A fitted model's guesses for materials that may not exist (not calculations)

ML-DFT (r2SCAN) run on Ba4Y2Cu6NiO15 [Cmmm] finished: estimated band gap = 0.0 eV
ML-DFT (r2SCAN) run on Mg3Ti2Al11Ga2Os3 [I4mm] finished: estimated band gap = 0.0 eV
ML-DFT (r2SCAN) run on MgNi4Sn19As7Ru7 [R32] finished: estimated band gap = 0.0 eV
ML-DFT (r2SCAN) run on Cu4CGe [P-6m2] finished: estimated band gap = 0.0 eV
ML-DFT (r2SCAN) run on Zr4BN3 [Pm-3m] finished: estimated band gap = 0.0 eV
ML-DFT (r2SCAN) run on Zr3MnIr2 [P4/mmm] finished: estimated band gap = 0.0 eV
ML-r2SCAN+U run on Na5MnZr2F15 [Cmcm] finished: estimated band gap = 4.3 eV
ML-r2SCAN+U+rVV10 run on Cs3PuO4(OH)2·H2O [P2_1/c] finished: estimated band gap = 2.4 eV
ML-DFT (r2SCAN) run on CuRhTe [P2_1/m] finished: estimated band gap = 0.0 eV
ML-DFT (r2SCAN) run on Bi2Cu3S8 [P2_1/c] finished: estimated band gap = 0.0 eV
ML-r2SCAN+rVV10 run on ScCo2Se6 [C2/m] finished: estimated band gap = 0.0 eV
ML-DFT (r2SCAN) run on S3P4Ge4 [P2/m] finished: estimated band gap = 1.0 eV
ML-DFT (r2SCAN) run on Na4Ca3MgW4N12 [C2/c] finished: estimated band gap = 2.9 eV
ML-r2SCAN+U run on Ni4TiO6 [Pmma] finished: estimated band gap = 2.3 eV
ML-DFT (r2SCAN) run on La4Y2Se9 [C2/m] finished: estimated band gap = 1.6 eV
ML-DFT (r2SCAN) run on Al4Ga2SeO [P-31m] finished: estimated band gap = 0.0 eV
ML-DFT (r2SCAN) run on Sr4V15Si5Pd12 [Ibam] finished: estimated band gap = 0.0 eV
ML-DFT (r2SCAN) run on Sc2Al3V10H3C6 [C2/c] finished: estimated band gap = 0.0 eV
ML-DFT (r2SCAN) run on Ca2Pt4Zn3Al [P4/mmm] finished: estimated band gap = 0.0 eV
ML-r2SCAN+rVV10 run on Rb4Br2Cl5F5 [P-1] finished: estimated band gap = 2.6 eV
ML-r2SCANh run on ZnScInS3 [Cmcm] finished: estimated band gap = 2.3 eV
ML-r2SCAN+D4 run on HfTe3 [P21/m] finished: estimated band gap = 0.0 eV
ML-DFT (r2SCAN) run on Ta3Nb2Mo [P2_1/m] finished: estimated band gap = 0.0 eV
ML-DFT (r2SCAN) run on V3Co2NiS10 [P1] finished: estimated band gap = 0.0 eV